We used a machine-learned model to estimate what the named method would give for every value below; these are not calculations or measurements. Some random noise has been added.

The predicted binding energy (positive if they attract) (between neutral defects) for the Sn vacancy adjacent to substitutional H on the O site in α-stannous oxide, using ML-DFT-HSE06, is 0.9 eV.
For the C–N complex (C(Si)–N(O)) in zircon-type ZrSiO4, the ML-DFT-HSE06 binding energy of the complex (> 0 is attractive) for neutral defects is about 0.52 eV.
Method: ML-DFT-HSE06; property: binding energy of the complex (positive means attraction) for neutral pair from neutral constituents; structure: a complex of O replacing Te and Mo replacing Cd in zinc-blende cadmium(II) telluride (No. 216); value: 1.3 eV.
The ML-DFT-HSE06 prediction for the binding energy (positive if they attract) (between neutral defects) of a Si vacancy adjacent to an Ag dopant on a Si site in sinoite (N2OSi2) is about 3.6 eV.
ML-DFT-HSE06 pairing energy for neutral defects (isolated defects minus complex) for Cu_i-V_Hf in ordered Hf0.5Zr0.5O2 (Pc, monoclinic, ordered arrangement of the alloy atoms): about 7.6 eV.
Using ML-DFT-HSE06, we find that the binding energy (positive if they attract) (between neutral defects) for a vacancy of Sn next to B on Sn's site in alpha-SnO (P4/nmm) is -0.2 eV.
Modelling the complex formed by interstitial molybdenum and a substitutional platinum impurity at the molybdenum site in 2H-molybdenum disulfide with ML-DFT-HSE06, one finds that the complex binding energy for neutral defects (energy released on pairing) is about 2.0 eV.
Method: ML-DFT-HSE06; property: pairing energy for neutral defects (energy cost of separating the pair); structure: interstitial Ta next to interstitial vanadium in HfO2 (Pca21); value: -0.10 eV.
Using ML-DFT-HSE06, we find that the E$_{bind}$ for neutral pair from neutral constituents (energy cost of separating the pair) for the aluminum–nickel complex (Al$_\text{i}$–Ni$_\text{i}$) in cubic zinc telluride is about 1.50 eV.
[ML-DFT-HSE06] The binding energy E_b (neutral defects, positive means attraction) for interstitial Au next to interstitial Ta in BN (F-43m) is 3.1 eV.
Property: binding energy E_b (positive if bound) for neutral pair from neutral constituents; system: a defect pair of a Ge vacancy and substitutional Au on the Ge site in tetragonal GeO₂; ML-DFT-HSE06 value: 1.9 eV.
If you need the binding energy of the complex (neutral pair from neutral constituents, positive = bound) for a missing O atom next to Nb on the La site in rhombohedral LaAlO₃, ML-DFT-HSE06 gives 1.13 eV.
Using ML-DFT-HSE06, we find that the neutral complex binding energy for the Zr adatom immediately neighbouring a single H atom replacing S in single-layer WS2 is 2.9 eV.
When a defect pair in single-layer WS2 with the Ta adatom next to an extra Co atom on the monolayer is treated with ML-DFT-HSE06, the binding energy (energy released when two neutral defects form a neutral pair) is about 2.5 eV.
The ML-DFT-HSE06 binding energy of the complex for neutral pair from neutral constituents (energy released on pairing) for a vacancy of O next to Sr on Sn's site in rutile SnO2 (P42/mnm) is about 4.3 eV.
Next is a Ga substitutional on Zn paired with a N substitutional on Se in zinc blende ZnSe, where ML-DFT-HSE06 puts the binding energy of the complex (positive means attraction) for neutral defects at 3.36 eV.
